Estimates from a network trained on simulations for possibly hypothetical materials (not first-principles results).

With ML-DD-RSH-CAM, we obtain for the point defect In_Sn in SnF₄ in I4/mmm (remark: further charges may be stable) a transition level above valence band (0/-1) of 4.14 eV.
With ML-r2SCAN+rVV10, we obtain for a (Si₃AsN₃BrF₇)(Si₃AsN₃F₈)₃(001) slab in P1 a surface energy of 0.09 J/m2.